Values estimated by a neural network for known or invented materials (not simulated directly)

Within ML-DFT-r2SCAN, rhombohedral B4 Fe6 Pd3 Rh3 (R3m, #160) is found to have a logarithmic derivative of the magnetic moment with respect to volume of 0.6.

Within ML-DFT-r2SCAN, tetragonal Mn3 Mo1 Sc2 (P4/mmm, #123) is found to have a logarithmic derivative of the magnetic moment with respect to volume of 0.9.